About these data: all values are estimated by a machine-learned model of the named method and are neither calculated nor measured. Some random noise has been added.

The predicted defect-defect binding energy for SiGe, ordered as zinc blende (the real alloy is random) containing Ag at a site normally held by Si and the Co_Si substitutional defect as nearest neighbours (remark: all defects neutral), using ML-predicted HSE06, is about 0.4 eV.
For the binding energy (neutral pair relative to its separate neutral parts, positive if bound) for the Bi-on-Ge substitution directly beside Ta at an interstitial site in quartz-type GeO2, the ML-predicted HSE06 value is about 3.2 eV.
Checked the ML-predicted r2SCAN relaxed film-substrate work of separation for the Pt(111)/IrO2(110) (rutile structure) interface after the addition of B at a coverage of 0.75 ML (remark: not checked against measurements) and got about 3.6 J/m2.
ML-predicted r2SCAN | CoSi(001) (FeSi structure) coated with Rh(111), with 6.3 atoms/nm² of P at the boundary (remark: not checked against measurements) | relaxed work of separation (cost per unit area of detaching the film, with the impurity on the more favourable face) | 1.8 J/m2
Our ML-predicted HSE06 estimate of the pairwise binding energy for S substituting for Si in the first coordination shell of Cl on a host lattice site in Si (Fd-3m) (remark: all defects neutral) is 2.8 eV.
For the complex binding energy (sum of the two neutral formation energies minus that of the neutral pair) for Te substituting for Ge paired with the Sn-on-Ge substitution at nearest-neighbour distance in germanium, the ML-predicted HSE06 value is about 0.4 eV.
Our ML-predicted r2SCAN estimate of the dopant segregation energy (positive if the dopant prefers the semiconductor interior to every interface site) for interstitial vanadium at the interface of Ta2C (relaxed from COD 8101059) on Si(001) (remark: an idealized interface) is about -2.7 eV.
As for the C interstitial at the junction of Tl (hcp) and Ge(111) (remark: an idealized interface), the interfacial segregation energy with ML-predicted r2SCAN comes out at -0.95 eV.
Result for the W(110)/B-ended CuAl2-type Mo2B(001) interface with Zr at 0.89 monolayer coverage (remark: this method has passed no lab check, and failed one on pairs that react), ML-predicted r2SCAN+rVV10 level, work of adhesion (energy per area to part the interface into relaxed surfaces, leaving the impurity where the energy is lower): about 4.6 J/m².
If ML-predicted r2SCAN is used for NbB(010) (CrB structure) covered first with 3.6 atoms/nm² of S and then with TiN(001) (remark: not checked against measurements), the resulting relaxed separation work (lower of the values for leaving the impurity on the film or on the substrate) is 0.4 J/m².
For the work of separation (relaxed separated slabs minus the joined interface, per unit area, with the impurity on its preferred side) for an interface holding 12.1 atoms/nm² of Ti between W(110) and TiN(001) (rock salt structure) (remark: not checked against measurements), the ML-predicted r2SCAN value is about 2.9 J/m2.
The segregation energy (final minus initial energy as the dopant leaves the semiconductor interior for the best interface site) for an extra Ti atom between lattice sites at the Si(001) face beneath a layer of Mo3Ga (remark: an idealized interface), according to ML-predicted r2SCAN, is about -2.64 eV.
The entry for the nearest-neighbour pair of the Li interstitial and Ti at an interstitial site in Ge records the ML-predicted HSE06 neutral binding energy (referenced to the two isolated neutral defects, positive if pairing is favoured) as 0.7 eV.
The ML-predicted r2SCAN+rVV10 value of the film-substrate work of separation (including relaxation, with the impurity remaining on the surface where it is more stable) for the Au(001)/CuAl2-type Ta2B(101) boundary decorated with N at an areal density of 7.7 nm^-2 (remark: this method has passed no lab check, and failed one on pairs that react) is about 1.9 J/m².
For the work of separation after relaxation for Sn(100) deposited over 12.8 atoms/nm² of F on ruthenium diboride-type RuB2(210) (remark: this method has passed no lab check, and failed one on pairs that react), the ML-predicted r2SCAN+rVV10 value is 0.9 J/m2.
The value we adopt for the ML-predicted HSE06 defect binding energy (pair and separate parts all uncharged, positive means bound) of a single H atom replacing S as a nearest neighbour of a single Cu interstitial in bulk 2H-MoS2 is 1.3 eV.
